However they are worded, all statements below give machine-learned estimates of the named method's results, not calculations or measurements. Some random noise has been added.

For the binding energy for neutral pair from neutral constituents (positive means attraction) of the (Cr_i–H_i) defect complex in rutile TiO2 (P42/mnm, no. 136), ML-HSE06 yields about 0.6 eV.
Based on ML-HSE06, the binding energy (positive if they attract) (between neutral defects) for Ag on Si's site next to C on Si's site in diamond cubic Si (Fd-3m) is estimated at 0.6 eV.
System: a monovacancy with one Si and one N substituted in its first shell in α-Ge (remark: all defects neutral); functional: ML-HSE06; overall binding energy: 1.19 eV.
Method: ML-HSE06; property: binding energy (positive if they attract) (between neutral defects); structure: the Bi_O-Cd_Zn associate in B4 ZnO; value: about 0.1 eV.
The ML-r2SCAN number for the bulk-to-interface transfer energy (dopant energy at the best interface site minus that in the semiconductor) of a single Mn interstitial in the interfacial region of HfZn2 (relaxed from COD 7221109)/Si (001) (remark: an idealized interface) is -2.4 eV.
Turning to Tl (0001) on TaSi2 (10-11) with B at 0.93 monolayer coverage between them (remark: this method has passed no lab check, and failed one on pairs that react), the ML-r2SCAN+rVV10 relaxed interfacial work of separation amounts to about 1.13 J m-2.
The entry for lithium in an interstitial position next to carbon in an interstitial position (Li_{i}–C_{i}) in α-quartz GeO2 (No. 152) records the ML-HSE06 binding energy Eb for neutral defects (isolated defects minus complex) as about 2.07 eV.
Result for the Cr3Ga/Si (110) heterointerface hosting interstitial Ta (remark: an idealized interface), ML-r2SCAN level, interfacial dopant segregation energy: -3.2 eV.
